Values estimated by a neural network

CaBiGaO4 (Pnma), (001) surface by ML-r2SCAN => E_surf 0.7 J/m^2
V(110) on wurtzite-structured ZnO(11−20) by ML-r2SCAN+rVV10 (remark: this method failed a lab check) => reversible work per unit area to separate the interface into two free surfaces 3.0 J/m^2